Calculated results with some random noise added

Within approximate HSE06, the Sr-on-Hf substitution immediately neighbouring C on the O sublattice in o-HfO2 (Pca21) is found to have an energy of the +1/0 transition above the valence band top of 2.83 eV.

The nearest-neighbour pair of P substituting for Si and F occupying one C site in 4H-SiC (P63mc) was studied in approximate HSE06, where its position of the +2/+1 level above the VBM equals 2.3 eV.

Within approximate HSE06, a complex of substitutional carbon on the oxygen sublattice and gallium at an aluminum site in α-Al2O3 (remark: C_O–Ga_Al(+4) may not be converged) is found to have a transition level above valence band (+4/+3) of 1.14 eV.

The O_N-N_i complex in wurtzite GaN (P63mc) was studied in approximate HSE06 (remark: O_N–N_i(-2) has rearranged away from the named sites), where its transition level above valence band (0/-2) equals 3.35 eV.

Within approximate HSE06, the 1NN complex of Al occupying one Si site with a single Al atom replacing Si in low quartz (SiO2) is found to have a transition level above valence band (0/-1) of 1.06 eV.

Within approximate HSE06, the first-neighbour pair formed by one S atom in place of a host N atom and a vacancy on the N sublattice in wurtzite AlN (P63mc) is found to have a thermodynamic charge transition level (+3/+2) from the valence band of 0.55 eV.

The Be-on-Ga substitution and Cu substituting for Ga on neighbouring sites in zinc-blende GaAs was studied in approximate HSE06, where its ε(-2/-3) above the valence band maximum equals 0.4 eV.

Within approximate HSE06, a nearest-neighbor pair of a Li_Zn substitution and hafnium in place of one indium atom in InGaZnO4 (P2/m) (an ordered alloy) is found to have a +1/0 thermodynamic level (from VBM) of 0.56 eV.

Within approximate HSE06, Cl on S's site next to a vacancy of S in zinc-blende ZnS (F-43m) (remark: the host may rearrange around Cl_S–v_S(0)) is found to have an energy of the +1/0 transition above the valence band top of 2.43 eV.

Within approximate HSE06, H at an interstitial site adjacent to a vacancy left by a missing Zr atom in monoclinic ZrO2 (remark: the host may rearrange around v_Zr–H_i(-5); v_Zr–H_i(-5) may not be converged; at or just beyond a band edge in HSE06) is found to have a ε(-3/-5) − E_V of 4.81 eV.

A nearest-neighbor pair of zirconium at an yttrium site and zirconium replacing an yttrium atom in bixbyite Y2O3 was studied in approximate HSE06, where its -1/-2 thermodynamic level (from VBM) equals 5.32 eV.

Within approximate HSE06, As on Si's site next to P on Si's site in diamond cubic Si (Fd-3m) is found to have a +2/+1 level relative to the VBM of 0.18 eV.

Within approximate HSE06, Ti on the Si sublattice with the Si-on-N substitution as its nearest neighbour in β-Si3N4 is found to have a +3/+2 thermodynamic level (from VBM) of 0.95 eV.

Within approximate HSE06, Ga on Sb's site in zinc-blende GaSb (remark: Ga_Sb(0) may not be converged; Ga_Sb(-1) may not be converged) is found to have a E(0/-1) − E_VBM of 0.59 eV.

Li at a Be site paired with Li at a Be site in wurtzite BeO (P63mc) was studied in approximate HSE06, where its +1/0 ionization level above the VBM equals 0.37 eV.

Within approximate HSE06, a vacancy on the F site beside Y substituting for Ca in fluorite CaF2 is found to have a 0/-1 thermodynamic level (from VBM) of 9.68 eV.

Within approximate HSE06, the Si monovacancy with B occupying one Ge site as its nearest neighbour in zinc-blende SiGe (F-43m) (an ordered alloy) is found to have a ε(+1/0) referenced to the valence band edge of 0.26 eV.

In on Ge's site next to a vacancy of Ge in germanium was studied in approximate HSE06, where its transition level above valence band (-2/-3) equals 1.05 eV.

The N_O-N_O complex in anatase (TiO2) was studied in approximate HSE06 (remark: N_O–N_O(+8) has rearranged away from the named sites; N_O–N_O(+8) may not be converged; N_O–N_O(+6) may not be converged; a level of N_O–N_O may be missing), where its +8/+6 charge-state transition energy above the VBM equals 1.03 eV.

Within approximate HSE06, the 1NN complex of an extra O atom between lattice sites with a single Si atom replacing La in hexagonal La2O3 (P-3m1) is found to have a +1/-1 charge-state transition energy above the VBM of 1.74 eV.

The molybdenum vacancy next to a vacancy on the molybdenum site in 2H-MoS2 was studied in approximate HSE06 (remark: v_Mo–v_Mo(-3) may not be converged; v_Mo–v_Mo can rearrange into a lower defect), where its energy of the -2/-3 transition above the valence band top equals 1.49 eV.

Substitutional Zr on the In sublattice next to a vacant O site in bixbyite In2O3 was studied in approximate HSE06, where its location of ε(+3/+2) above the valence band edge equals 2.07 eV.

A nearest-neighbor pair of N on the O site and Al substituting for Zr in HfZrO4 (Pc) (an ordered alloy) was studied in approximate HSE06, where its +3/+1 ionization level above the VBM equals 1.92 eV.

Mg on the Al sublattice in the first coordination shell of the Si_Al substitutional defect in rhombohedral LaAlO3 (R-3c) was studied in approximate HSE06, where its (+1/0) level measured from the valence band maximum equals 0.51 eV.

The nearest-neighbour configuration of Li substituting for Mg and substitutional Li on the Mg site in rock-salt MgO was studied in approximate HSE06, where its transition level above valence band (-1/-2) equals 1.11 eV.

Within approximate HSE06, a nearest-neighbor pair of an O vacancy and a vacancy on the O site in β-Ga2O3 is found to have a ε(+2/0) referenced to the valence band edge of 2.6 eV.

Be substituting for Al paired with the Al vacancy in zinc-blende AlAs (F-43m) was studied in approximate HSE06 (remark: Be_Al–v_Al can rearrange into a lower defect), where its (-3/-4) level measured from the valence band maximum equals 2.21 eV.

The 1NN complex of the C-on-N substitution with the C_N substitutional defect in zinc-blende BN was studied in approximate HSE06, where its ε(0/-1) − E_V equals 1.61 eV.

Within approximate HSE06, N in place of one O atom beside Ga substituting for Ge in rutile GeO2 (remark: Ga_Ge–N_O(+3) has rearranged away from the named sites) is found to have a ε(+3/-1) above the valence band maximum of 1.2 eV.

The nearest-neighbour configuration of the Si-on-B substitution and the B vacancy in c-BAs was studied in approximate HSE06, where its energy of the -1/-2 transition above the valence band top equals 1.5 eV.

A vacancy left by a missing Sn atom next to a single O vacancy in rutile SnO2 (P42/mnm) was studied in approximate HSE06 (remark: v_O–v_Sn can rearrange into a lower defect), where its transition level above valence band (-1/-2) equals 2.53 eV.